* Ir3Ga3Ge4 (space group Im-3m): ML-r2SCAN intrinsic resistivity at 300 K 68 micro-ohm cm
* La5AgTe8 (space group P-42c): ML-r2SCAN+rVV10 hole effective mass mp* 0.7 m_0
* Y3CaN2 (space group C222): ML-r2SCAN+rVV10 compression modulus 66 GPa
* orthorhombic MgSiO₃ (magnesium metasilicate) (space group Fmmm), (110)-oriented surface, from the bulk band edges: ML-r2SCAN valence band maximum below the vacuum level 7.9 eV